crystal  method  remark  φBn [eV]
indium(110)/hafnium disulfide (0001) contact  ML-r²SCAN+rVV10 with HSE06 band edges  this method failed a lab check  0.26
ruthenium dioxide (101)/silicon(111) contact  ML-r²SCAN+rVV10 with HSE06 band edges  this method failed a lab check  0.65
Fm-3m ErAs(100) on F-43m BeTe(110)  ML-r²SCAN+rVV10 with HSE06 band edges  this method failed a lab check; 4f levels left out  1.39
Im-3m Fe(110) on Fd-3m C(111)  ML-r²SCAN+rVV10 with HSE06 band edges  this method failed a lab check  4.33
HfIr3(100)/ε-GaSe(0001) contact  ML-r²SCAN+rVV10 with HSE06 band edges  this method failed a lab check  0.74
molybdenum disilicide (001)/yttrium orthoaluminate (100) contact  ML-r²SCAN+rVV10 with HSE06 band edges  this method failed a lab check  2.72
VTc(110)/barium nickelate (10-10) contact  ML-r²SCAN+rVV10 with HSE06 band edges  this method failed a lab check  0.51
P63/mmc Nb4AlC3(0001) on Immm LiC(101)  ML-r²SCAN+rVV10 with HSE06 band edges  this method failed a lab check  0.47